Estimates from a network trained on simulations for materials that may not exist (not calculations):

| Compound | Symmetry | Functional | Result |
|---|---|---|---|
| La$_{2}$Co$_{10}$Te$_{15}$Se$_{3}$ | I$\bar{4}$2m | ML-r2SCAN+rVV10 | maximum plasma frequency 1.47 eV |
| Cs$_{2}$SnI$_{4}$Cl$_{2}$ | C2/m | ML-r2SCAN + spin-orbit coupling | valence-band spin-splitting constant 0.0000 eV Å |